# ML estimates (not calculations)

When CdAgSBr in R-3m is calculated with ML-r2SCAN+rVV10, the electron effective mass along the c axis is 0.3 m_e.

When Na3Hf7ZrMnO20 in P21 is calculated with ML-r2SCAN meta-GGA, the electron effective mass along the c axis is 11 m_e.

When trigonal CsRbSn2Bi2 in P3m1 is calculated with ML-r2SCAN+rVV10, the electron effective mass along the c axis is 0.4 m_e.

We ran ML-r2SCAN+U+rVV10 on C6H18Cl2O10Te2V2 in P21/c and found that its electron effective mass along the c axis is 11 m_e.

When Li2BeI4 in Pnma is calculated with ML-r2SCAN meta-GGA, the electron effective mass along the c axis is 1.1 m_e.

When orthorhombic CdAl2SnN4 in Pmn2_1 is calculated with ML-r2SCAN+rVV10, the electron effective mass along the c axis is 0.23 m_e.

When trigonal Rb3MgCu2F9 in P-3m1 is calculated with ML-r2SCAN meta-GGA, the electron effective mass along the c axis is 8 m_e.

When rhombohedral Li2Mg3Ge2 in R3m is calculated with ML-r2SCAN meta-GGA, the electron effective mass along the c axis is 0.4 m_e.

We ran ML-r2SCAN+rVV10 on orthorhombic Cs2AuPS4 in Pbcm and found that its electron effective mass along the c axis is 0.6 m_e.

We ran ML-r2SCAN+rVV10 on K2ReCl6 in R-3 and found that its electron effective mass along the c axis is 4 m_e.

When BaMn7Mo8Se24 in P2 is calculated with ML-r2SCAN+U, the electron effective mass along the c axis is 5 m_e.

We ran ML-r2SCAN+rVV10 on C5H12F5N2P in Cc and found that its electron effective mass along the c axis is 4 m_e.

When T-GdTaO4 is calculated with ML-r2SCAN meta-GGA, the electron effective mass along the c axis is 17 m_e.

We ran ML-r2SCAN+rVV10 on rhombohedral SrSc2TiS6 in R-3 and found that its electron effective mass along the c axis is 5 m_e.

When rhombohedral YAlH6 in R-3m is calculated with ML-r2SCAN meta-GGA, the electron effective mass along the c axis is 0.7 m_e.

When hexagonal RbGa3(CO3)2F6 in P6_3mc is calculated with ML-r2SCAN meta-GGA, the electron effective mass along the c axis is 0.7 m_e.